BaGaVO5 (space group C2/c)
functional: ML-r²SCAN
effective mass of a hole (m*_h): 3.1 m₀

In7GaSb8 (space group F-43m)
functional: ML-HSE06 with spin-orbit coupling where it matters, averaged at 300 K, over all directions
average effective mass of holes with the HSE06 hybrid functional: 0.30 m₀

Ba3LaNb3O12 (space group P-1)
functional: ML-r²SCAN
effective mass of a hole (m*_h): 8 m₀

LiTaGeMoO8 (space group Cm)
functional: ML-r2SCAN+rVV10
effective mass of a hole (m*_h): 2.8 m₀